Machine-learning estimates, not calculations

1. film of P-31m Ta2N (10-10) on Cmc2_1 Y3GaO6 (110): estimated r2SCAN+rVV10 (remark: this method failed a lab check: work of separation) work of separation 1.87 J/m²
2. film of I4_1/amd Sn (101) on C2/m In2Ge2O7 (010): estimated r2SCAN+rVV10 (remark: this method failed a lab check: work of separation) work of separation 1.3 J/m²
3. film of P6_3/mmc Tm (0001) on Fm-3m YB12 (111): estimated r2SCAN+rVV10 work of separation 4.84 J/m²
4. film of Fm-3m LaSe (100) on P4/mmm MnPt (001): estimated r2SCAN+rVV10 work of separation 2.12 J/m²
5. film of P4/mmm CuAu (001) on Cc Cu2SiS3 (010): estimated r2SCAN+rVV10 (remark: this method failed a lab check: work of separation) work of separation 1.85 J/m²
6. film of R-3m Ti5Al2C3 (0001) on Pm-3m TlCl (110): estimated r2SCAN+rVV10 (remark: this method failed a lab check: work of separation) work of separation 1.85 J/m²
7. Fd-3m LaRu2(110) on Cmcm ScSi(010): estimated r2SCAN+rVV10 work of separation 3.17 J/m²
8. film of P6_3/mcm Hf5Al3N (10-10) on P-3m1 Co2AlSi2 (01-11): estimated r2SCAN+rVV10 work of separation 3.18 J/m²
9. P63/mmc Ti2InN(0001) on P63/mmc NiSb(10-11): estimated r2SCAN+rVV10 work of separation 3.68 J/m²
10. film of P6/mmm NbAu2 (10-11) on F-43m GaAs (110): estimated r2SCAN+rVV10 (remark: this method failed a lab check: work of separation) work of separation 1.71 J/m²
11. film of Pnma CoB (110) on Pca2_1 PtGeSe (010): estimated r2SCAN+rVV10 (remark: this method failed a lab check: work of separation) work of separation 1.99 J/m²
12. film of Fm-3m Co (111) on Pmn2_1 Ag3PS4 (100): estimated r2SCAN+rVV10 (remark: this method failed a lab check: work of separation) work of separation 1.59 J/m²
13. Im-3m W(110) on Fm-3m ZrC(100): estimated r2SCAN+rVV10 work of separation 3.68 J/m²
14. film of Pm-3n Mo3Ga (100) on P6_3/mmc Mg (0001): estimated r2SCAN+rVV10 work of separation 2.44 J/m²
15. F-43m GaAs(110) on Fm-3m Tl2PtCl6(110): estimated r2SCAN+rVV10 work of separation 0.38 J/m²
16. film of Pm-3m Cu3Au (110) on Ama2 Sr2SnS4 (100): estimated r2SCAN+rVV10 (remark: this method failed a lab check: work of separation) work of separation 1.08 J/m²